Machine-learning estimates, not calculations

{"formula": "rutile GeO2", "case": "interstitial Co atom and Ta occupying one Ge site side by side", "xc": "ML-estimated HSE06", "association energy for Ta_Ge(+1) + Co_i(+2) → Ta_Ge–Co_i(+3) [eV]": -0.74}
{"formula": "monoclinic ZrO2", "case": "nearest-neighbor pair of W substituting for Zr and P at an O site", "xc": "ML-predicted HSE06", "binding energy for P_O(+5) + W_Zr(+2) → P_O–W_Zr(+7) [eV]": -1.21}
{"formula": "zinc-blende InP", "case": "extra In atom between lattice sites as a nearest neighbour of a single Na interstitial", "xc": "ML-estimated HSE06", "fixed-charge binding energy (q = 0) [eV]": -0.03}
{"formula": "zinc-blende GaAs", "case": "Ca on Ga's site next to a vacancy of Ga", "xc": "estimated HSE06", "binding energy when E_F lies at mid-gap [eV]": 0.1}
{"formula": "β-Ga2O3", "case": "nearest-neighbor pair of Si on the Ga site and a Fe atom occupying a Ga site", "xc": "estimated HSE06", "binding energy for Fe_Ga(+1) + Si_Ga(+1) → Fe_Ga–Si_Ga(+2) [eV]": -0.23}
{"formula": "InGaZnO4", "sg": "P2/m", "case": "Ca_In-La_In pair, an ordered alloy", "xc": "ML-predicted HSE06", "binding energy of the pair in charge state 0 [eV]": 0.21}
{"formula": "β-Si3N4", "case": "complex of a Br_N substitution and P substituting for N", "xc": "surrogate HSE06", "stabilization energy of the pair in Br_N(+2) + P_N(0) → Br_N–P_N(+2) [eV]": 0.19}
{"formula": "wurtzite GaN", "case": "Mn_Ga substitutional defect directly beside the Fe_Ga substitutional defect", "xc": "estimated HSE06", "binding energy of the neutral pair [eV]": 0.22}
{"formula": "In0.5Ga0.5As, with In and Ga in alternate (001) planes (the real alloy is mostly random)", "case": "vacancy on the As sublattice as a nearest neighbour of the Ge-on-In substitution", "xc": "ML-predicted HSE06", "association energy for Ge_In(+1) + v_As(+1) + 2 e⁻ → Ge_In–v_As(0) [eV]": -0.05}